Estimates for ideal, clean interfaces

{"compound": "Sr(111) on HfN(001) (rock salt structure)", "method": "estimated r²SCAN+rVV10", "remark": "this method has passed no lab check, and failed one on pairs that react", "interface separation energy [J m-2]": 1.05}
{"compound": "Ir (001) on a W-terminated W2B (001) (CuAl2 type) substrate", "method": "estimated r²SCAN+rVV10", "remark": "this method has passed no lab check, and failed one on pairs that react", "interface separation energy [J m-2]": 7.08}
{"compound": "Ru (10-10) (P6_3/mmc)/NiS (02-21) (R3m) stack", "method": "estimated r²SCAN+rVV10", "work of separation per unit area [J m-2]": 3.17}
{"compound": "TbTe (100) (Fm-3m)/SrPd2 (100) (Fd-3m) stack", "method": "estimated r²SCAN+rVV10", "work of separation per unit area [J m-2]": 1.57}